Formula	Symmetry	Theory	Remark	Result
Zr3Bi2Sb	P-3m1	ML-r2SCAN+rVV10	-	interband contribution to ε_2 at 3 eV 15
V16Si3GeRu20	P4/m	ML-r²SCAN	-	ρλ along the most favorable axis 11 ×10⁻¹⁶ Ω m²
Ba3(LaO3)2	R-3c	ML-r²SCAN	-	IR intensity of the most intense mode 2890 km/mol
KNi(HCO2)3	C2/c	ML-r2SCAN+U	-	vibrational Helmholtz free energy at 200 K 136 meV/atom
Mg2Ge2AsN3	C2	ML-r²SCAN	-	Debye temperature θ_D from the average phonon frequency 705 K
CsNiBr3	P63/mmc	ML-r2SCAN+U+rVV10	-	average sound velocity 1.6 km/s
Mg2ScHf3N6	C2/m	ML-r²SCAN	-	reflectance (λ = 450 nm) 22 %
NaGeClO6	P312	ML-r2SCAN + SOC	-	conduction band spin-splitting energy 0 meV
amorphous O-B-N (10 at.% B and 8 at.% N, balance O, 3.338 g/cc)	-	ML-r2SCAN with HSE06's shift	a learned potential made the glass; this method failed a lab check	refractive index n at λ = 633 nm 2.25
Zr4CSe3	I4/mmm	ML-r²SCAN	-	real relative permittivity (n² − k²) at 633 nm -2
K2InNpSe4	P2/m	ML-r2SCAN+rVV10 shifted to the HSE06 gap	-	n at 589 nm 2.6
C4H5Fe4TaS	P-1	ML-r2SCAN+rVV10	-	second-order elastic constant C66 34 GPa